# ML estimates for materials that may not exist (not simulated directly)

[ML-DFT (r2SCAN)] Sc2Cr3GaSi4 (space group P-4m2, No. 115): K_0 = 105 GPa
[ML-DFT (r2SCAN)] Ca7GeH2 (space group Fm-3m, No. 225): K_0 = 27.3 GPa
[ML-r²SCAN+rVV10] MgInAlSb2Te (space group P63mc, No. 186): K_0 = 45.8 GPa
[ML-DFT (r2SCAN)] RbLi(TaO3)2 (space group R-3, No. 148): K_0 = 57 GPa
[ML-DFT (r2SCAN)] KBiCr2O8 (space group C2/m, No. 12): K_0 = 26.9 GPa
[ML-DFT (r2SCAN)] Hf3Cu2SO5 (space group I4, No. 79): K_0 = 161 GPa
[ML-DFT (r2SCAN)] Na2Rh12Sb7 (space group P-6, No. 174): K_0 = 148 GPa
[ML-DFT (r2SCAN)] SrPt5Ga (space group I-4m2): K_0 = 165 GPa
[ML-r²SCAN+rVV10] C24H32FeV4O6 (space group Cmmm): K_0 = 16.7 GPa
[ML-r²SCAN+rVV10] Hf2SiSe2 (space group R-3m, No. 166): K_0 = 47.0 GPa
[ML-DFT (r2SCAN)] CaGa5CoSi3 (space group Cmc21, No. 36): K_0 = 87 GPa
[ML-DFT (r2SCAN)] Mn4Be18Nb4V5Mo (space group R-3m): K_0 = 150 GPa
[ML-r²SCAN+rVV10] CaZnInOF5 (space group Cmmm, No. 65): K_0 = 102 GPa
[ML-r²SCAN+rVV10] Ag3AsO4 (space group Pmn21, No. 31): K_0 = 76 GPa
[ML-DFT (r2SCAN)] La4Ga8NiRhAu6 (space group P-4m2, No. 115): K_0 = 103 GPa
[ML-r²SCAN+rVV10] Ba8PdPt3 (space group R-3m, No. 166): K_0 = 15.2 GPa